Formula	Theory	Remark	Mass per unit volume [g/cm^3]
glassy FeTiB (atomic ratio Fe:Ti:B = 79:7:14)	ML-r²SCAN	a learned potential made the glass	7.20
Y–Ta–O glass (25 at.% Y, 10.7 at.% Ta and 64.3 at.% O)	ML-r²SCAN+rVV10	a learned potential made the glass	6.33
amorphous Sc51Co49 oxide	ML-r²SCAN+rVV10	a learned potential made the glass	4.59
amorphous Si82Co10B8 oxynitride with 8% N	ML-r²SCAN+rVV10	a learned potential made the glass	2.44
FeCoBTe glass (atomic ratio Fe:Co:B:Te = 54:28:4:14)	ML-r²SCAN	a learned potential made the glass	7.77
amorphous cobalt-iron-tantalum-boron (61 at.% Co, 19 at.% Fe, 6 at.% Ta and 14 at.% B)	ML-r²SCAN	a learned potential made the glass	9.15
amorphous Zr75Hf17Ba8 oxide	ML-r²SCAN+rVV10	a learned potential made the glass	6.11
Al–Hf–Zr–Ta–O glass (9.8 at.% Al, 9.5 at.% Hf, 8.5 at.% Zr, 6.1 at.% Ta and 66 at.% O)	ML-r²SCAN+rVV10	a learned potential made the glass	6.71
amorphous Sn74La26 oxide	ML-r²SCAN+rVV10	a learned potential made the glass	6.43
Si–La–Zn–O glass (18.8 at.% Si, 14.8 at.% La, 3.3 at.% Zn and 63.1 at.% O)	ML-r²SCAN+rVV10	a learned potential made the glass	4.46
amorphous Zn48Se31In21 oxide	ML-r²SCAN+rVV10	a learned potential made the glass	5.42
Ta–Zr–Nb–O glass (16.8 at.% Ta, 10.5 at.% Zr, 2.7 at.% Nb and 69.9 at.% O)	ML-r²SCAN+rVV10	a learned potential made the glass	6.71
amorphous Y55Co27B18	ML-r²SCAN	a learned potential made the glass	5.06
Bi–Nb–La–W–O glass (27.57 at.% Bi, 6.99 at.% Nb, 1.47 at.% La, 0.74 at.% W and 63.24 at.% O)	ML-r²SCAN+rVV10	a learned potential made the glass	7.66
amorphous Ge51Zn25Hf24 oxide	ML-r²SCAN+rVV10	a learned potential made the glass	5.87
In–Zn–Sn–Mg–O glass (23.9 at.% In, 7.3 at.% Zn, 6.9 at.% Sn, 2.4 at.% Mg and 59.4 at.% O)	ML-r²SCAN+rVV10	a learned potential made the glass	6.51